Estimated by a model fitted to DFT

Compound; Functional; Remark; W_sep [J m-2]
YSi2(001) (I4_1/amd)/NbAu2(10-10) (P6/mmm) interface; ML-r2SCAN+rVV10; -; 4
P4/mmm Ba2Nb5O9(001) on Pbca PdSe2(001); ML-r2SCAN+rVV10; this method failed a lab check: work of separation; 1.3
KAs(001) (P2_12_12_1)/YPtSb(100) (F-43m) interface; ML-r2SCAN+rVV10; -; 0.9
Fe(110) on RhSi(110) (FeSi structure); ML-r2SCAN+rVV10; this method has passed no lab check, and failed one on pairs that react; 3.7